amorphous Si54Al46 oxynitride with 28% N by ML-r²SCAN (remark: a learned potential made the glass) => formation energy -2.40 eV/atom
amorphous silicon lanthanum yttrium oxynitride (Si<sub>0.81</sub>La<sub>0.15</sub>Y<sub>0.04</sub>O<sub>1.075</sub>N<sub>0.554</sub>) by ML-r²SCAN (remark: a learned potential made the glass) => formation energy -2.36 eV/atom
amorphous silicon aluminum yttrium oxynitride (Si<sub>0.56</sub>Al<sub>0.31</sub>Y<sub>0.13</sub>O<sub>0.965</sub>N<sub>0.543</sub>) by ML-r²SCAN (remark: a learned potential made the glass) => formation energy -2.36 eV/atom
a-Te<sub>0.6</sub>Se<sub>0.22</sub>Si<sub>0.12</sub>Ge<sub>0.06</sub> by ML-r2SCAN+D3 (remark: a learned potential made the glass) => formation energy -0.04 eV/atom
amorphous Sb53Mg47 oxynitride with 12% N by ML-r²SCAN (remark: a learned potential made the glass) => formation energy -2.04 eV/atom
a-Si<sub>0.62</sub>Sc<sub>0.29</sub>La<sub>0.09</sub>O<sub>x</sub> by ML-r²SCAN (remark: a learned potential made the glass) => formation energy -3.20 eV/atom
amorphous silicon lanthanum aluminum oxynitride (Si<sub>0.8</sub>La<sub>0.1</sub>Al<sub>0.1</sub>O<sub>1.681</sub>N<sub>0.146</sub>) by ML-r²SCAN (remark: a learned potential made the glass) => formation energy -2.83 eV/atom
amorphous Al71Ta25Si4 oxide by ML-r²SCAN (remark: a learned potential made the glass) => formation energy -3.06 eV/atom
amorphous Si52Mg26Al15Ti7 oxide by ML-r²SCAN (remark: a learned potential made the glass) => formation energy -2.97 eV/atom
amorphous silicon aluminum titanium oxynitride (Si<sub>0.85</sub>Al<sub>0.1</sub>Ti<sub>0.05</sub>O<sub>1.187</sub>N<sub>0.509</sub>) by ML-r²SCAN (remark: a learned potential made the glass) => formation energy -2.29 eV/atom
amorphous Al63Y19Sc10Si8 oxide by ML-r²SCAN (remark: a learned potential made the glass) => formation energy -3.30 eV/atom
amorphous aluminum silicon oxynitride (Al<sub>0.6</sub>Si<sub>0.4</sub>O<sub>1.074</sub>N<sub>0.418</sub>) by ML-r²SCAN (remark: a learned potential made the glass) => formation energy -2.45 eV/atom
a-As<sub>0.42</sub>S<sub>0.34</sub>Si<sub>0.12</sub>Se<sub>0.12</sub> by ML-r2SCAN+D3 (remark: a learned potential made the glass) => formation energy -0.19 eV/atom
amorphous Al48Si30Y22 oxide by ML-r²SCAN (remark: a learned potential made the glass) => formation energy -3.22 eV/atom
a-Se<sub>0.67</sub>Si<sub>0.17</sub>Ga<sub>0.09</sub>S<sub>0.07</sub> by ML-r2SCAN+D3 (remark: a learned potential made the glass) => formation energy -0.31 eV/atom
amorphous Si62La38 oxide by ML-r²SCAN (remark: a learned potential made the glass) => formation energy -3.25 eV/atom